Machine-learning estimates, not calculations

We ran ML-estimated r2SCAN on the Mo_C-V_C pair in charge state +3 in SiC (4H) and found that its migration barrier is 5.55 eV.
We ran ML-estimated HSE06 on a C_i interstitial beside Si at a Hf site in monoclinic HfO2 (remark: shallow levels aren't counted) and found that its 0/-2 charge-state transition energy above the VBM is 3.72 eV.
We ran estimated HSE06 on the nearest-neighbour configuration of a vacancy left by a missing Al atom and Li substituting for Al in wurtzite AlN (P63mc) (remark: shallow levels aren't counted) and found that its E(-1/-2) − E_VBM is 2.27 eV.
We ran ML-HSE06 on the nearest-neighbour pair of the Li_i defect and interstitial K in wurtzite GaN and found that its charge-conserving binding energy for K_i(+1) + Li_i(+1) → K_i–Li_i(+2) is -0.28 eV.
We ran surrogate HSE06 on an extra Mn atom between lattice sites as a nearest neighbour of Pd occupying one Si site in diamond cubic Si (Fd-3m) (remark: shallow levels aren't counted) and found that its thermodynamic +1/0 level above the valence band is 0.69 eV.